We used a machine-learned model to estimate what the named method would give for every value below; these are not calculations or measurements. Some random noise has been added.

For substitutional N placed at the Ta₂AlC-on-Si(111) interface (remark: an idealized interface), the ML-predicted r²SCAN bulk-to-interface segregation energy is -3.6 eV.
The value we adopt for the ML-predicted r²SCAN interfacial segregation energy (energy at the preferred interface site, taking the semiconductor interior as zero) of Bi at a site normally held by Ge at the interface between Au and Ge(100) (remark: an idealized interface) is -1.3 eV.
What does ML-predicted r²SCAN give for the relaxed work of separation of the In(101)/baddeleyite-structured ZrO₂(001) boundary decorated with 3.7 atoms of F per square nanometre (remark: not checked against measurements)? about 1.1 J m-2.
Result for a single Zn interstitial at the SiGe(110) face beneath a layer of Ti₃Rh₅ (relaxed from COD 1523696) (remark: an idealized interface), ML-predicted r²SCAN level, segregation energy (final minus initial energy as the dopant leaves the semiconductor interior for the best interface site): -2.5 eV.
The entry for Ga substituting for Ge at the interface of NbSi₂ on Ge(110) (remark: an idealized interface) records the ML-predicted r²SCAN interface segregation energy (referenced to the dopant inside the semiconductor, negative if the best interface site attracts it) as 0.1 eV.
Modelling a cluster of two S and one Bi substituted next to a vacancy in diamond cubic silicon (Fd-3m) with ML-predicted HSE06, one finds that the total neutral-cluster binding energy is about 7.46 eV.
Density functional theory with ML-predicted r2SCAN+rVV10 puts the relaxed work of adhesion for Sn(100) on β-silicon nitride-structured Si₃N₄(0001) with P at a dose of 1.2e15 cm^-2 between them (remark: this method failed its lab check) at 0.9 J m-2.
The ML-predicted HSE06 result for the binding energy (positive if they attract) (between neutral defects) of Sr_In–Naᵢ in zincblende indium phosphide (F-43m) is about 1.6 eV.
Evaluating the E_bind (neutral defects, positive = bound) for Mn on Si's site next to interstitial Pd in diamond cubic Si (Fd-3m) with ML-predicted HSE06 gives 1.7 eV.
Method: ML-predicted HSE06; property: complex binding energy (positive if bound) for neutral pair from neutral constituents; structure: Al on Ga's site next to Zn on Ga's site in wurtzite GaN (P63mc); value: 0.89 eV.
The relaxed work of separation (cost per unit area of detaching the film, with the impurity on the more favourable face) for Ir(111) on ZnO(101̄0) with 0.50 ML of N trapped beneath the film (remark: not checked against measurements), according to ML-predicted r²SCAN, is 0.48 J m-2.
Method: ML-predicted HSE06; property: binding energy (positive if they attract) (between neutral defects); structure: the (H_Si–Zr_Si) defect complex in zinc-blende Si0.5Ge0.5 (modeled as an ordered alloy); value: 1.4 eV.
The entry for the Bi2SV cluster in diamond cubic silicon records the ML-predicted HSE06 total association energy (energy released when the vacancy and all dopants come together, all species neutral) as 7.0 eV.
